Machine-learning estimates, not calculations

## cubic In2O3, Be_In-In_O complex
ML-HSE06 results
pair binding energy for a Fermi level at mid-gap: 4.02 eV

## silicon, Li interstitial next to an extra, interstitial Ni atom
ML-HSE06 results
neutral complex dissociation energy: 0.08 eV

## SiGe, ordered as zinc blende (the real alloy is random), B on the Ge sublattice as a nearest neighbour of a single Na atom replacing Ge
estimated HSE06 results
binding energy of the complex formed via B_Ge(-1) + Na_Ge(0) → B_Ge–Na_Ge(-1): 0.47 eV

## GaAs in F-43m, F migration by the vacancy mechanism, zinc-blende, on As's site, paired with a vacancy of As, charge -1
estimated r2SCAN results
energy barrier for diffusion (excluding formation): 2.48 eV

## zinc-blende GaP in F-43m, F_P substitutional defect next to a vacancy on the P sublattice
ML-predicted HSE06 results
remark: shallow levels aren't counted
ε(-2/-3) − E_V: 2.2 eV

## monoclinic HfO2 in P21/c, As on O's site next to Sr on Hf's site
ML-HSE06 results
binding energy (positive if they attract) (As_O(+5) + Sr_Hf(0) → As_O–Sr_Hf(+5)): 3.28 eV

## TiN in Fm-3m, N-site Na with an adjacent N vacancy, rock-salt
ML-r2SCAN results
migration barrier: 3.52 eV

## h-BN in P63/mmc, Y on B's site next to interstitial K
ML-HSE06 results
binding energy of the complex formed via Y_B(0) + K_i(-1) → Y_B–K_i(-1): 2 eV

## baddeleyite (ZrO2), nearest-neighbor pair of Sn at a Zr site and F replacing an O atom
ML-HSE06 results
defect-pair binding energy for F_O(+1) + Sn_Zr(-2) → F_O–Sn_Zr(-1): 0.71 eV

## rutile GeO2, F on O's site next to interstitial Cl
estimated HSE06 results
remark: shallow levels aren't counted
(+2/0) level measured from the valence band maximum: 2.42 eV

## wurtzite GaN in P63mc, extra Li atom between lattice sites in the first coordination shell of a vacancy on the Ga sublattice
ML-predicted HSE06 results
binding energy of the 0 complex: 1.84 eV

## 4H-SiC, In substituting for C next to substitutional Ta on the Si sublattice
ML-HSE06 results
remark: shallow levels aren't counted
transition level for 0/-1 relative to the VBM: 2.92 eV

## rutile SnO2 in P42/mnm, I at an O site next to a Fe_i interstitial
ML-estimated HSE06 results
complex binding energy, I_O(+1) + Fe_i(+1) → I_O–Fe_i(+2): -0.28 eV

## zinc-blende ZnS, complex of substitutional W on the Zn site and Sc on the Zn sublattice at nearest-neighbour separation
estimated HSE06 results
reaction energy gain for Sc_Zn(0) + W_Zn(-1) → Sc_Zn–W_Zn(-1): 0.91 eV

## zinc-blende InP, complex of interstitial Cu and interstitial Mn
ML-predicted HSE06 results
defect-pair binding energy for Cu_i(+1) + Mn_i(+1) → Cu_i–Mn_i(+2): 0 eV

## AlN in P63mc, hafnium migration by the vacancy mechanism, wurtzite, on Al's site, paired with a vacancy of Al, charge -2
estimated HSE06 results
migration enthalpy: 2.71 eV